These calculated values have been blurred a little, so none is exact.

Note on a V_O-F_O pair in rutile (titanium dioxide) (remark: sensitive to the host's soft mode): binding energy of the complex (neutral pair from neutral constituents, > 0 is attractive) with approximate HSE06 hybrid DFT is 0.45 eV.
Within approximate HSE06 hybrid DFT, the (−1/−2) double acceptor level above the valence band for a B_Si-B_C pair in beta-silicon carbide comes to 2.39 eV.
The E_seg relative to the bulk that approximate HSE06 + spin-orbit coupling assigns to sample 2 of the contact of amorphous Ti₀.₅₀(Si,Ge)0.50 on Si₀.₅Ge₀.₅ with Ge replaced by S at plane 4, site 4 (3 Ge and 1 Si neighbours) is -0.6 eV.
For the CF/CdI₂ vdW heterojunction (remark: this method failed a lab check: barrier for holes), the valence band offset (CdI₂ relative to CF) expected from approximate r2SCAN+rVV10 with HSE06 band edges is about 2.56 eV.
With approximate r2SCAN meta-GGA, the 3D migration barrier for migration of the La interstitial in zinc-blende ZnSe (q = +3) is 0.30 eV.
Note on Se_Si in the film at the a-Ti₀.₅₀Si₀.₅₀/Si interface (sample 24, site 12, neighbors: 5 Ti, 3 Si): change in electron Schottky barrier height with approximate r2SCAN (VASP, relaxed) is about -0.11 eV.
In the approximate r2SCAN meta-GGA description of vacancy-mediated Cu diffusion on the Au sublattice in fcc gold, the 3D migration barrier is 0.26 eV.
Property: E_mig within the (0 0 1) plane; system: Ge migration by the interstitial mechanism in ZnO (P63mc, wurtzite, charge +4) (remark: In r2SCAN a form with the displaced host atom further from the guest, or the host further rearranged, lies up to 0.5 eV below the lowest compact form); approximate r2SCAN meta-GGA value: about 1.69 eV.
At the approximate PBE0 level, the (+1/−1) transition level above the valence band for a S_O-N_O pair in monoclinic hafnium oxide (remark: a level of N_O–S_O may be missing) is about 3.58 eV.
In this work, the (−1/−2) double acceptor level above the valence band for a V_Cd-Ag_Cd pair in zinc-blende cadmium telluride (F-43m) (remark: Ag_Cd–v_Cd can rearrange into a lower defect) at the approximate r2SCAN meta-GGA level is 0.27 eV.
Next is an In_Si-C_Si pair in silicon-I, where approximate HSE06 hybrid DFT puts the binding energy of the complex (Fermi energy at mid-gap, > 0 is attractive) at about 0.74 eV.
